{"formula": "NaLi2Tl3K2Al2S10", "sg": "C2", "xc": "ML-HSE06", "predicted bandgap [eV]": 2.47}
{"formula": "YLaThCu3Bi4", "sg": "Cc, #9", "xc": "ML-HSE06", "predicted bandgap [eV]": 0.44}
{"formula": "LaSb3Se6", "sg": "P2_1/m, #11", "xc": "ML-HSE06", "predicted bandgap [eV]": 1.14}
{"formula": "CaLaAl2O5F", "sg": "Pmma", "xc": "ML-HSE06", "predicted bandgap [eV]": 5.57}
{"formula": "MnMgCo2F8", "sg": "Cmmm, #65", "xc": "ML-HSE06", "predicted bandgap [eV]": 4.58}
{"formula": "Li2CeSnS4", "sg": "P2/m, #10", "xc": "ML-HSE06", "predicted bandgap [eV]": 0.15}
{"formula": "ZnTiMoO6", "sg": "P-42_1m, #113", "xc": "ML-DD-r2SCANH with spin-orbit coupling", "predicted bandgap [eV]": 3.34}
{"formula": "TmGdAl2O6", "sg": "R32, #155", "xc": "ML-HSE06", "remark": "4f levels left out", "predicted bandgap [eV]": 6.62}
{"formula": "Sr2Ru3O8", "sg": "P-3", "xc": "ML-HSE06", "predicted bandgap [eV]": 1.79}
{"formula": "Sr5SnTe6", "sg": "C2/m, #12", "xc": "ML-HSE06", "predicted bandgap [eV]": 2.49}
{"formula": "Sr2CuSbAs", "sg": "P2_1/m, #11", "xc": "ML-HSE06", "predicted bandgap [eV]": 0.00}
{"formula": "TiRuPO", "sg": "P4/nmm", "xc": "ML-HSE06", "predicted bandgap [eV]": 0.00}
{"formula": "La3RuON4", "sg": "I4/mcm, #140", "xc": "ML-HSE06", "predicted bandgap [eV]": 0.00}
{"formula": "C9H12O3S", "sg": "P-31c, #163", "xc": "ML-HSE06", "predicted bandgap [eV]": 5.11}
{"formula": "Na2HgMgBr6", "sg": "I4/mmm, #139", "xc": "ML-HSE06", "predicted bandgap [eV]": 2.51}
{"formula": "Bi2O3F", "sg": "Pn-3m", "xc": "ML-HSE06", "predicted bandgap [eV]": 0.00}
{"formula": "C7H6AgNO2", "sg": "Pna2_1, #33", "xc": "ML-HSE06", "predicted bandgap [eV]": 3.70}
{"formula": "NaVP2Te7", "sg": "C2, #5", "xc": "ML-HSE06", "predicted bandgap [eV]": 0.98}
{"formula": "MgMn2CuSe4O16", "sg": "R-3, #148", "xc": "ML-HSE06", "predicted bandgap [eV]": 2.76}
{"formula": "SrCaSn2O6", "sg": "Pmn2_1, #31", "xc": "ML-DD-r2SCANH with spin-orbit coupling", "predicted bandgap [eV]": 4.95}
{"formula": "Ba4AsTe2Br", "sg": "Cmmm", "xc": "ML-HSE06+D3", "predicted bandgap [eV]": 1.62}
{"formula": "Y8CrPt8Sc7", "sg": "F-43m, #216", "xc": "ML-HSE06", "predicted bandgap [eV]": 0.00}
{"formula": "SrV4O9", "sg": "P4/n, #85", "xc": "ML-HSE06", "predicted bandgap [eV]": 3.96}
{"formula": "Cs4LaSnBi2Au2", "sg": "P-1, #2", "xc": "ML-GW (G0W0@r2SCAN)", "predicted bandgap [eV]": 1.18}